Surrogate-model predictions

formula & space group & case & theory & remark & result \\
\hline
beta-Ga2O3 & - & defect pair of molybdenum substituting for gallium and a gallium self-interstitial & surrogate HSE & shallow levels aren't counted & transition level below conduction band (+3/+2) 0.82 eV \\
alpha-BeO & - & defect pair of carbon substituting for oxygen and fluorine substituting for oxygen & surrogate HSE & shallow levels aren't counted & transition level below conduction band (+5/+4) 9.22 eV \\
α-Al2O3 & R-3c & defect pair of magnesium substituting for aluminum and strontium substituting for aluminum & estimated HSE & shallow levels aren't counted & transition level below conduction band (0/-1) 6.82 eV \\
HfZrO4 & Pc & Fe on Hf's site next to a vacancy of Hf, an ordered alloy & ML-estimated HSE & shallow levels aren't counted & transition level below conduction band (-2/-3) 3.51 eV \\
2H-MoS2 & P6_3/mmc & defect pair of silver substituting for molybdenum and rhenium substituting for molybdenum & estimated HSE & shallow levels aren't counted & transition level below conduction band (-1/-2) 0.4 eV \\
α-quartz GeO2 & P3121 & As on Ge's site next to Cd on Ge's site & ML-HSE & shallow levels aren't counted & transition level below conduction band (0/-1) 3.53 eV \\
baddeleyite-type HfO2 & - & defect pair of lutetium substituting for hafnium and a beryllium interstitial & surrogate HSE & shallow levels aren't counted & transition level below conduction band (+1/-1) 1.1 eV \\
zinc-blende Si0.5Ge0.5 & F-43m & defect pair of platinum substituting for germanium and a silicon self-interstitial, ordered alloy & ML-HSE & shallow levels aren't counted & transition level below conduction band (0/-1) 0.17 eV \\
zinc-blende ZnS & - & defect pair of silver substituting for zinc and selenium substituting for sulfur & ML-estimated HSE & shallow levels aren't counted & transition level below conduction band (+1/0) 3.12 eV \\
β-Si3N4 & - & defect pair of zinc substituting for silicon and a nitrogen vacancy defect & ML-estimated HSE & shallow levels aren't counted & transition level below conduction band (+1/-1) 4.53 eV \\
alpha-quartz SiO2 & P3221 & As on Si's site next to interstitial C & estimated HSE & shallow levels aren't counted & transition level below conduction band (+2/+1) 6.82 eV \\
zinc-blende InP & F-43m & defect pair of boron substituting for indium and an indium vacancy defect & surrogate HSE & shallow levels aren't counted & transition level below conduction band (-2/-3) 0.29 eV \\